Values estimated by a neural network for possibly hypothetical materials (not first-principles results).

[an ML model of a learned potential] amorphous Sb80Ta20 oxynitride with 37% N: density = 5.74 g/cm³
[ML-r2SCAN with hybrid band edges] GaN with a Be₀.₅Hf₀.₅O₀.₉₁N₀.₃₉ overlayer (remark: a learned potential made the glass; this method failed a lab check): electron barrier = 1.49 eV
[an ML model of a dielectric-dependent hybrid+SOC] SrHfO₃/YLuO₃ interface, (001) orientation, at the in-plane lattice constant of SrHf₀.₅Sn₀.₅O₃ (remark: this method failed a lab check): hole barrier from the first layer into the second = -0.96 eV
[ML-r2SCAN] AgAl electrode on HfO₂ (remark: a learned potential made the glass; this method failed a lab check): effective work function = 3.52 eV